Surrogate-model predictions

Task: estimate the ML-DFT-HSE06 result for a complex of titanium at the aluminum position and silicon at the oxygen position (TiAl–SiO) in alpha-alumina.
Answer: pairing energy (energy released on pairing) for Fermi energy at the valence band edge -2.01 eV

Task: estimate the ML-estimated DFT-HSE06 result for a complex of an interstitial fluorine atom and bromine at the oxygen position (F_i–Br_O) in hafnium oxide (HfO2) [Pca21] (remark: shallow levels aren't counted).
Answer: (3+/2+) defect level above the top of the valence band 0.52 eV

Q: What does ML-DFT-HSE06 give for a vacancy of Ga next to interstitial K in wurtzite GaN [P63mc]?
A: The pairing energy (energy released on pairing) for neutral defects is 3.73 eV.

Q: What does estimated DFT-HSE06 give for a complex of strontium at the gallium position and silicon at the gallium position (SrGa–SiGa) in β-gallium oxide [C2/m]?
A: The pairing energy (energy released on pairing) for Fermi energy at the conduction band edge is 0.56 eV.

Task: estimate the ML-estimated DFT-HSE06 result for a complex of tin at the silicon position and sulfur at the carbon position (SnSi–SC) in 4H-silicon carbide [P63mc].
Answer: pairing energy (energy released on pairing) for (S_C–Sn_Si)⁺ formed from S_C⁺ + Sn_Si⁰ -0.05 eV

Task: estimate the ML-DFT-HSE06 result for a complex of yttrium at the aluminum position and indium at the aluminum position (YAl–InAl) in wurtzite aluminum nitride [P63mc].
Answer: pairing energy (energy released on pairing) for (In_Al–Y_Al)⁰ formed from In_Al⁰ + Y_Al⁰ -0.09 eV

Q: What does ML-estimated DFT-HSE06 give for a complex of sulfur at the oxygen position and beryllium at the indium position (SO–BeIn) in IGZO (InGaZnO4) [P2/m] (ordered alloy structure)?
A: The pairing energy (energy released on pairing) for Fermi energy at the conduction band edge is 0.66 eV.